Estimates for ideal, clean interfaces

formula & theory & remark & work of separation [J/m²] \\
\hline
Ce(111) on top of CaSnO3(001) (orthorhombic perovskite type) & surrogate r2SCAN+rVV10 & this method failed a lab check: a work of adhesion's change between two substrates & 3.75 \\
Nb5Ge3(110)/Zr3GeO8(001) interface & surrogate r2SCAN+rVV10 & this method failed a lab check: work of separation & 2.44 \\
Hf3Al3C5(0001)/hexagonal MoS2(0001) interface & surrogate r2SCAN+rVV10 & this method failed a lab check: work of separation & 2.11 \\
Pd16S7(110)/Ir(110) interface & surrogate r2SCAN+rVV10 & - & 3.92 \\
TaB(001)/Ba2ZrO4(001) interface & surrogate r2SCAN+rVV10 & this method failed a lab check: work of separation & 1.8 \\
Be(0001) on top of YTaO4(−111) (M′-fergusonite type) & surrogate r2SCAN+rVV10 & this method failed a lab check: a work of adhesion's change between two substrates & 0.94 \\
Fm-3m Au(100) on Fm-3m KBr(100) & surrogate r2SCAN+rVV10 & this method failed a lab check: work of separation & 0.43 \\
HfB2(0001)/LaTe(100) interface & surrogate r2SCAN+rVV10 & - & 2.43 \\
cubic C(100)/SrAl4O7(001) interface & surrogate r2SCAN+rVV10 & - & 2.46 \\
TaB2(10-12)/Yb(111) interface & surrogate r2SCAN+rVV10 & - & 3.01 \\
I4/mmm TiAl3(101) on Pm-3m ScPt(110) & surrogate r2SCAN+rVV10 & - & 2.98 \\
YH2(110)/PrHg(110) interface & surrogate r2SCAN+rVV10 & - & 1.81 \\